Estimates for ideal, clean interfaces

fcc Co (111) on Pd2Si (0001) by estimated r2SCAN+rVV10 → work of separation 3.6 J/m²